ML-r2SCAN meta-GGA predicts that Ca6In4Ga2Ni6Sb9 [P-4m2] has a mean interband ε2 from 800 to 2500 nm of 20. ML-r²SCAN shifted to the HSE06 gap gives PuScRb2O6 [Fm-3m] a predicted onset above band gap of 0.10 eV. ML-r2SCAN meta-GGA gives InBiS3 [Pnma] (temp. 300 K) a lattice thermal diffusivity of 1.0 mm²/s. ML-r2SCAN meta-GGA predicts that Y3Mg2Ir2PdZn [Amm2] has a sunlight absorbed by an opaque piece of 38 %. ML-r²SCAN with spin–orbit coupling predicts that AlTmS3 [Imma] has a valence spin splitting coefficient α of 0.000 eV Å. ML-r²SCAN+U gives TiCo3O4 [Cm] a lead of parallel spins over the best other order of -39 meV per magnetic atom. ML-r2SCAN meta-GGA predicts that K-Co-Fe metallic glass (30 at.% Co and 29 at.% Fe, balance K) (remark: a learned potential made the glass) has a mean bond length of 3.16 Å. ML-r2SCAN meta-GGA gives Zn3NiO4 [Cm] a hole Frohlich coupling of 2.4. ML-r²SCAN+rVV10 predicts that BaCu2O2(001) (I41/amd) on a Ge(110) (Fd-3m) substrate, coincidence cell 3 has an interface dipole of -1.9 eV. ML-r2SCAN meta-GGA gives CoCr2Zn3V2 [I-4m2] a density of 7.3 g/cm³. ML-r2SCAN meta-GGA gives GaZn2AgS4 [I-42m] a hole density of states mass of 2.0 m_e. ML-r2SCAN meta-GGA predicts that HfSiTe [P4/nmm] has a lowest plasma frequency of 1.3 eV.